Predictions of a model fitted to DFT for possibly hypothetical materials (not calculations):

Within ML-hybrid DFT (HSE06), GaAlI4 [Cccm] is found to have a clamped-ion dielectric permittivity ε(∞) of 4.21. amorphous (Ta2O5)0.653(TiO2)0.264(SiO2)0.083 was studied in ML-DFT (r2SCAN) (remark: a learned potential made the glass), where its static relative permittivity equals 18.9. Cs4FeO6Ru [P-1] was studied in ML-r²SCAN+U, where its elastic shear modulus equals 13.5 GPa. Hf4CuSi4 on Si(110), with segregated H was studied in ML-DFT (r2SCAN), where its interfacial energy equals 0.99 J/m². amorphous Si28Ga14Te58 was studied in ML-hybrid DFT (HSE06) (remark: a learned potential made the glass), where its predicted Eg (without band tails) equals 1.77 eV. amorphous Si0.83In0.06Y0.06B0.05O0.77N0.77 was studied in ML-r²SCAN+rVV10 (remark: a learned potential made the glass), where its mass density (ρ) equals 3.11 g/cm3. Within ML-DFT (r2SCAN), Ac4IIrPSe [P31m] is found to have a formation enthalpy of -1.53 eV atom⁻¹. amorphous Si56La33Al11 oxynitride with 10% N was studied in ML-DFT (r2SCAN) (remark: a learned potential made the glass), where its formation energy per atom equals -3.03 eV atom⁻¹. Ba on the K site (BaK) in K6Se4Zn [P63mc] was studied in ML-hybrid DFT (HSE06) (remark: further charges may be stable), where its (+1/0) level relative to the valence band maximum equals 2.53 eV. The (100) surface of Ca5Rh4 [Pnma] was studied in ML-DFT (r2SCAN), where its work function Φ equals 2.73 eV. Within ML-DFT (r2SCAN), a (111)-oriented surface of Ba2NaO [Cmme] is found to have a γ_surf of 0.22 J/m². Within ML-DFT (r2SCAN), amorphous Ta63Si26Sc11 oxide (remark: a learned potential made the glass) is found to have a formation energy per atom of -3.00 eV atom⁻¹.